Y₂In on a gallium nitride (0001̄) substrate by ML-r2SCAN -> interface energy -0.28 J/m²
Th₂MnNiO₆ in Pnnm by ML-r²SCAN+U, with HSE06's ε∞ -> static dielectric constant 23.7
KRb₂YSi₆O₁₅ in Imma, V_{Rb} center, at the defect's most favorable μ limit by ML-r²SCAN with HSE06 band edges (remark: further charges may be stable) -> formation energy with Fermi level in mid gap 0.25 eV
Pm-3m YPd3(111) on R-3c Ga2O3(0001) by ML-r²SCAN+rVV10 (remark: this method failed a lab check) -> work of separation 2.07 J/m²
monolayer bismuth oxybromide on an iridium ditelluride electrode by ML-r²SCAN+rVV10 -> unrelaxed work of separation 0.23 J/m²
amorphous Mg57Sb43 oxide by ML-r2SCAN (remark: a learned potential made the glass) -> formation energy -2.37 eV/atom
Ta17Sn5 in P2/m, (10-1) surface by ML-r2SCAN -> work function 4.11 eV
interface between crystalline Ti₃Hf and amorphous silica by ML-r2SCAN (remark: a learned potential made the glass) -> unrelaxed work of separation 3.60 J/m²
CaSO4 in Pnma, interstitial O by ML-HSE06 (remark: further charges may be stable) -> transition level above valence band (+1/0) 1.44 eV
orthorhombic Fe₂W₃O₁₂ by ML-r2SCAN -> electron effective mass 21.3 m_e
Y₄MgS₇ in Amm2, N_{S} center by ML-HSE06 (remark: further charges may be stable) -> transition level above valence band (+1/0) 0.43 eV
amorphous Sb15Ge6Se79 by ML-r²SCAN+rVV10 (remark: a learned potential made the glass) -> density 4.62 g/cm³